Estimates, from a fitted model

For each compound: ML-estimated Debye temperature [K]; ML-estimated formation enthalpy [eV atom⁻¹]
NiBi2Rh, 190 -0.16
Sb2Rh1.4Cr2.1S2, 290 -0.53
Mn2.6068I0.0532Rh5B2 [P4/mbm, No. 127], 350 -0.42
Mg3Sb1.4179As0.0746Bi0.4975Te0.01, 210 -0.47
GePd2Sn, 260 -0.51
CeTiNi3, 250 -0.45
Tm3Si4P4, 390 -0.9
DyTi2Sb7, 270 -0.56
La3Sb4Pt3, 220 -1.2
PrRhGe, 250 -0.9
YMnPd, 250 -0.58
Nb5As4, 360 -0.66
K8SiS6, 230 -1.4
As0.95P0.05, 250 0.01
Ga2Cr3Ti, 440 -0.24
CeAl3Co, 350 -0.55
ErCoGe, 330 -0.71
Ca3P2H4O10, 500 -2.5
K3TbSn, 160 -0.30
YP2H8C2NO8, 360 -1.5
Pt2V3 [R-3m, No. 166], 350 -0.41
B1.3Mo5P1.7, 480 -0.45
Fe5NiS8, 390 -0.55
Co3Sn1.23Al0.77Se2, 320 -0.40